ML-r2SCAN meta-GGA predicts that the (150) facet of orthorhombic NpTl<sub>2</sub>F<sub>6</sub> (Cmcm, orthorhombic) has a valence band maximum below the vacuum level of 5.46 eV.